Predictions of a model fitted to DFT for possibly hypothetical materials

Ta4Cu3Se12 [C2/m] | ML-r2SCAN+rVV10 | formation energy from the elements -0.7 eV atom⁻¹
Zn2Cu4Mo3O15 [P31c] | ML-r2SCAN+U | formation energy from the elements -1.5 eV atom⁻¹
Cu3Zn3Mg2Ca [P-1] | ML-DFT-LDA | formation energy from the elements -0.2 eV atom⁻¹
PdSb10N2H8Cl4 [P-1] | ML-r2SCAN+rVV10 | formation energy from the elements -0.4 eV atom⁻¹
Ca2Ti3(BiF6)F18 [R-3] | ML-HSE06 hybrid DFT | formation energy from the elements -2.9 eV atom⁻¹
Sn3Rh9Y3Ge2 [P-62m] | ML-r2SCAN meta-GGA | formation energy from the elements -0.8 eV atom⁻¹
NaC3NH4Cl2 [P-1] | ML-r2SCAN+rVV10 | formation energy from the elements -0.5 eV atom⁻¹
Zn2Pd3Ti [P2/m] | ML-r2SCAN meta-GGA | formation energy from the elements -0.6 eV atom⁻¹
Al26BP27 [F-43m] | ML-r2SCAN meta-GGA | formation energy from the elements -0.7 eV atom⁻¹
SnPd3Pt [Imma] | ML-r2SCAN meta-GGA | formation energy from the elements -0.4 eV atom⁻¹
Ga2NaSe3 [P-3m1] | ML-optB86b-vdW | formation energy from the elements -0.7 eV atom⁻¹
Ga8Ti6Lu3Cs3O28 [C2/c] | ML-r2SCAN meta-GGA | formation energy from the elements -2.8 eV atom⁻¹